Machine-learning estimates, not calculations

diamond cubic silicon, gold–cobalt complex (Au<sub>Si</sub>–Co<sub>i</sub>) by surrogate HSE06 => E<sub>bind</sub> (positive means attraction) for (Au<sub>Si</sub>-Co<sub>i</sub>)<sup>0</sup> formed from Au<sub>Si</sub><sup>-1</sup> + Co<sub>i</sub><sup>+1</sup> 1.04 eV
HZO in Pc, phosphorus–carbon complex (P<sub>Zr</sub>–C<sub>i</sub>), ordered alloy by surrogate HSE06 => E<sub>bind</sub> (positive means attraction) for E<sub>F</sub> at the CBM -0.73 eV
4H-silicon carbide, silver–vacancy complex (Ag<sub>C</sub>–V<sub>C</sub>) by ML-estimated HSE06 => E<sub>bind</sub> (positive means attraction) for (Ag<sub>C</sub>-V<sub>C</sub>)<sup>+1</sup> formed from Ag<sub>C</sub><sup>-1</sup> + V<sub>C</sub><sup>+2</sup> 3.48 eV
α-quartz silicon dioxide, lutetium–sulfur complex (Lu<sub>Si</sub>–S<sub>O</sub>) by ML-predicted HSE06 => E<sub>bind</sub> (positive means attraction) for E<sub>F</sub> at midgap 0.39 eV
monoclinic hafnium dioxide in P2<sub>1</sub>/c, phosphorus–tungsten complex (P<sub>O</sub>–W<sub>Hf</sub>) by ML-predicted HSE06 => E<sub>bind</sub> (positive means attraction) for (P<sub>O</sub>-W<sub>Hf</sub>)<sup>-3</sup> formed from P<sub>O</sub><sup>-1</sup> + W<sub>Hf</sub><sup>-1</sup> + e⁻ 0.74 eV
IGZO in P2/m, hafnium–magnesium complex (Hf<sub>In</sub>–Mg<sub>Ga</sub>), ordered alloy by surrogate HSE06 => E<sub>bind</sub> (positive means attraction) for E<sub>F</sub> at the CBM 0.41 eV